Compound; Space group; Theory; Result
Ca2PdPt3Sb4; P-4m2; ML-r2SCAN; plasma frequency 4.17 eV
PdIn₃; Pm3̄m; ML-r2SCAN; plasma frequency 7.94 eV
In₂Ir₂Al; P4/mbm; ML-r2SCAN; plasma frequency 4.91 eV
Ca₃Sc₄Mn₆Al₂₁Rh₂; P3m1; ML-r2SCAN; plasma frequency 1.79 eV
Hg₂MoB₆; P6/mmm; ML-r2SCAN; plasma frequency 4.79 eV
Sc3Zr7C9; P1; ML-r2SCAN, from the Fermi surface; mean plasma frequency 2.57 eV
Sc₃Co₂Zn₉; Immm; ML-r2SCAN; plasma frequency 2.99 eV
Lu₂Zr₃Zn₂₉Ni₉; Amm2; ML-r2SCAN; plasma frequency 3.20 eV
NbMn₆Al₆Si₈; I4/mmm; ML-r2SCAN; plasma frequency 2.07 eV
ScAu3Al; C2/m; ML-r2SCAN; plasma frequency 4.18 eV
SnSb₄Te₇; P3̄m1; ML-r2SCAN; plasma frequency 0.71 eV
Pt₂AuAl₄; C2/m; ML-r2SCAN; plasma frequency 6.25 eV
LaGaAu; C2/m; ML-r2SCAN; plasma frequency 3.34 eV
LaBN; Cmcm; ML-r2SCAN, from the Fermi surface; mean plasma frequency 4.33 eV
Y3Sc6Ge5Au10; Cmmm; ML-r2SCAN; plasma frequency 2.68 eV
Ag₂Ni; I4/mmm; ML-r2SCAN; plasma frequency 6.25 eV
ScHfPt₄Ga₂; P6̄m2; ML-r2SCAN; plasma frequency 4.52 eV
Ca₁₀Zn₂InAu₂; Fm3̄; ML-r2SCAN; plasma frequency 1.92 eV
Sr₄MnTa₃O₁₂; C2/m; ML-r2SCAN+U; plasma frequency 1.90 eV
SrBi6S4; R-3m; ML-r2SCAN; plasma frequency 1.46 eV
Ca₂Cu₁₂Zn₅; R3̄m; ML-r2SCAN; plasma frequency 5.37 eV
MnAl₂Cu₁₂P₄; C2/m; ML-r2SCAN, from the Fermi surface; mean plasma frequency 3.02 eV
LaTi7C2N4; I4/mmm; ML-r2SCAN; plasma frequency 3.34 eV
Nb14In4Ir3Rh; Pmm2; ML-r2SCAN; plasma frequency 2.83 eV